Properties predicted by machine learning for known or invented materials:

We ran ML-DFT-r2SCAN on the a-SiO2/a-HfO2 interface with Mg–Cs oxide interlayer (cation ratio 75:25) (remark: a learned potential made the glass; this method failed a lab check; the HfO2 is largely crystalline) and found that its threshold voltage shift is -0.841 V. We ran ML-r2SCAN+rVV10 on AgCd2BS4(230) surface (No. 31) (from the bulk band edges) and found that its ionization potential is 6.04 eV. We ran ML-G0W0 with spin-orbit coupling on Ba3LaNb3O12 (No. 146) and found that its predicted bandgap is 5.03 eV. We ran ML-DFT-r2SCAN on Cu2SnTaTe5(001) surface (No. 11) and found that its work function φ is 4.85 eV.